Machine-learning estimates, not calculations

HfZrO4 (Pc), F on O's site next to Re on Zr's site, an ordered alloy / ML-predicted hybrid DFT (HSE06) / association energy (energy released on pairing) for F_{O}• + Re_{Zr}•• ⇌ (F_{O}-Re_{Zr})••• -0.34 eV
cubic Y2O3 (Ia-3), B on Y's site next to interstitial Ni / estimated hybrid DFT (HSE06) / association energy (energy released on pairing) for B_{Y}× + Ni_{i}•• ⇌ (B_{Y}-Ni_{i})•• 1.37 eV